Output of a DFT surrogate for known or invented materials (not simulated directly)

Ta7Co3O20 (P-1, triclinic) by ML-r2SCAN -> largest atomic moment 2.53 μB
LaGa4Co24B6 (Pmm2) by ML-r2SCAN -> resistivity times mean free path along worst axis 28.5 ×10⁻¹⁶ Ω m²
Ni7VSc7LaGe7As (F-43m, cubic) by ML-HSEsol -> estimated band gap with spin-orbit coupling 0.44 eV
In7Sb8AtS24 (I4/m, tetragonal) by ML-r2SCAN+rVV10 shifted to the HSE06 gap -> refractive index at long wavelengths 3.03
SrAuPt2Si2 (P-3m1) by ML-r2SCAN -> elastic constant (C11) 222 GPa
La3CrN4 (C2/m) by ML-r2SCAN -> mean sound speed 3.57 km/s
YScTi2Si2Pt2 (I4/mmm, tetragonal) by ML-r2SCAN -> permittivity at 633 nm (ε2) 19.8
Ag2VO2(AsO4) (P-1), Ir on V's site, in the growth that favours it most by ML-r2SCAN with HSE06 band edges (remark: further charges may be stable) -> formation energy with Fermi level at valence band top (charge +1) 1.14 eV